Calculated results with some random noise added

| compound | space group | system | method | remark | result |
|---|---|---|---|---|---|
| silicon | - | Al_Si-F_i pair | approximate HSE06 | - | defect-pair binding energy for Al_Si(-1) + F_i(+1) → Al_Si–F_i(0) 1.21 eV |
| GeO2 | P42/mnm | interstitial Mn diffusion, rutile, charge +1, unpaired electrons: 4 | approximate r2SCAN | At the lowest form or the saddle a carrier is only weakly bound, and spreads over much of the supercell | migration energy (along [0 0 1]) 0.65 eV |
| zircon (ZrSiO4) | - | V_O vacancy paired with a V_Zr vacancy | approximate HSE06 | - | transition level above valence band (0/-2) 1.47 eV |
| HfSiO4 | I41/amd | bromine migration by the interstitial mechanism, zircon-type, charge -1 | approximate r2SCAN | In r2SCAN a form with the displaced host atom further from the guest, or the host further rearranged, lies up to 1.1 eV below the lowest compact form | kinetic barrier to long-range diffusion (along [0 0 1]) 0.16 eV |
| HfZrO4 | Pc | nearest-neighbor pair of nitrogen at an oxygen site and substitutional fluorine on the oxygen sublattice, an ordered alloy | approximate HSE06 | - | energy gain upon F_O(+1) + N_O(+1) → F_O–N_O(+2) -0.03 eV |
| zinc-blende CdTe | F-43m | Ag in place of one Cd atom paired with Na replacing a Cd atom | approximate HSE06 | - | neutral binding energy 0.83 eV |
| 2H-MoS2 | P63/mmc | 1NN complex of a vacancy left by a missing Mo atom with Ti at a site normally held by Mo | approximate HSE06 | - | binding energy (positive if they attract) (Ti_Mo(-1) + v_Mo(-1) → Ti_Mo–v_Mo(-2)) 0.59 eV |
| polar orthorhombic HfO2 | - | substitutional Sr on the Hf sublattice diffusing with a Hf vacancy with charge -6 | approximate HSE06 | - | migration barrier (along [0 0 1]) 2.98 eV |
| W | - | Au_W with a neighbouring V_W, bcc | approximate r2SCAN | - | long-range migration barrier (in all three dimensions) 1.91 eV |
| diamond-cubic Ge | - | O_i interstitial beside boron replacing a germanium atom | approximate HSE06 | - | binding energy when E_F lies at the valence band's top 0.76 eV |
| bixbyite In2O3 | - | complex of Sn at an In site and a Zn atom occupying an In site | approximate HSE06 | - | binding energy for E_F pinned at the conduction band's bottom 0.85 eV |
| WS2 | - | B(i) in charge state -1, bulk 2H | approximate r2SCAN | - | migration energy (within the (0 0 1) plane) 1.53 eV |
| 4H-SiC | - | C_Si-O_i complex | approximate HSE06 | C_Si–O_i(+1) can rearrange into a lower defect; C_Si–O_i can rearrange into a lower defect | +1/0 ionization level above the VBM 0.91 eV |
| alpha-Al2O3 | R-3c | Hf_Al-Zr_Al complex | approximate HSE06 | some electrons of Hf_Al–Zr_Al(-3) may be the host's own; some electrons of Hf_Al(-2) may be the host's own | binding energy for Hf_Al(-2) + Zr_Al(-1) → Hf_Al–Zr_Al(-3) 1.79 eV |
| wurtzite AlN | P63mc | complex of a Hf_Al substitution and a V_N vacancy | approximate HSE06 | - | +1/0 thermodynamic level (from VBM) 4.07 eV |
| wurtzite GaN | - | complex of Al at a Ga site and a Ga vacancy | approximate HSE06 | - | 0/-1 charge-state transition energy above the VBM 1.5 eV |
| cubic BN | - | Si in place of one B atom paired with the B vacancy | approximate HSE06 | - | 0/-1 level, VBM-referenced 1.84 eV |
| α-quartz SiO2 | - | B_Si-Ga_Si complex | approximate HSE06 | - | transition level above valence band (-1/-2) 3.13 eV |
| cubic InP | F-43m | Cd_In-Cd_In complex | approximate HSE06 | - | binding energy (positive if they attract) (Cd_In(-1) + Cd_In(-1) → Cd_In–Cd_In(-2)) -0.06 eV |
| monoclinic Ga2O3 | - | substitutional S on the O sublattice next to Zr on the Ga site | approximate HSE06 | - | +3/+1 thermodynamic level below the CBM 2.87 eV |
| wurtzite BeO | - | B on Be's site next to a vacancy of O | approximate HSE06 | B_Be–v_O(-3) can rearrange into a lower defect; B_Be–v_O can rearrange into a lower defect | -1/-3 thermodynamic level below the CBM 1.97 eV |
| rutile SnO2 | P42/mnm | silicon on the tin site | approximate HSE06 | - | +1/0 thermodynamic level (from VBM) 0.89 eV |
| rhombohedral LaAlO3 | - | Sr on La's site next to a vacancy of Al | approximate HSE06 | the host may rearrange around Sr_La–v_Al(0) | E_B (neutral) 1.87 eV |
| zinc-blende GaSb | F-43m | Ga_Sb-Ga_Sb pair | approximate HSE06 | Ga_Sb(0) may not be converged | binding energy evaluated at the valence band's top -0.11 eV |
| Cu2O | Pn-3m | V_Cu vacancy beside substitutional N on the O sublattice | approximate HSE06 | the host may rearrange around v_Cu(0) | binding energy at E_F = the valence band's top 0.21 eV |
| Co | - | diffusing C interstitials, hcp | approximate r2SCAN | - | energy barrier for diffusion (excluding formation) (within the (0 0 1) plane) 1.5 eV |
| MgO | Fm-3m | Ti on Mg's site next to a vacancy of O | approximate HSE06 | - | complex binding energy for total charge 0 0.55 eV |
| zinc-blende ZnSe | - | vacancy on the Zn site | approximate HSE06 | - | transition level above valence band (0/-1) 0.05 eV |
| anatase TiO2 | - | interstitially diffusing Al [+3] | approximate HSE06 | - | rate-limiting migration barrier (in all three dimensions) 0.79 eV |
| diamond | - | complex of Mg replacing a C atom and N substituting for C | approximate HSE06 | - | transition level above valence band (0/-1) 1.99 eV |
| InGaZnO4 | P2/m | one F atom in an interstitial position as a nearest neighbour of the Sn-on-In substitution, an ordered alloy | approximate HSE06 | Sn_In–F_i(+1) is lower with its parts further apart; the host may rearrange around Sn_In–F_i(+1); Sn_In–F_i(0) is lower with its parts further apart; Sn_In–F_i can rearrange into a lower defect | transition level above valence band (+1/0) 0.45 eV |
| monoclinic ZrO2 | - | Cl substituting for O and Si on the Zr sublattice on neighbouring sites | approximate HSE06 | some electrons of Si_Zr(-2) may be the host's own | binding energy of the pair in charge state -1 1.46 eV |